A machine-learned model estimated all of the following values to approximate the stated functional; they are not calculations or measurements. Some random noise has been added.

With exchange and correlation described by ML-estimated HSE06, the pair binding energy (positive means attraction) for neutral defects for scandium at the germanium position next to bromine at the oxygen position in quartz-type germanium dioxide is about 5.04 eV.
Estimated binding energy (positive if they attract) (between neutral defects) for a complex of a Se substitutional on Te and an interstitial Al atom in cubic cadmium telluride (ML-estimated HSE06): 0.10 eV.
What does ML-estimated HSE06 give for the binding energy (positive if they attract) (between neutral defects) of a defect pair of Na replacing Ge and Cl replacing O (Na_Ge–Cl_O) in rutile GeO2 (P42/mnm)? 4.8 eV.
ML-estimated HSE06 | the 1NN complex of substitutional La on the W site with one Al atom in place of a host W atom in ML WSe2 | pair binding energy (energy of the isolated neutral defects minus that of the neutral pair) | 0.75 eV
As for the Al-Li pair (Al_{C}–Liᵢ) in C (Fd3̄m), the binding energy (positive if they attract) (between neutral defects) with ML-estimated HSE06 comes out at 4.8 eV.
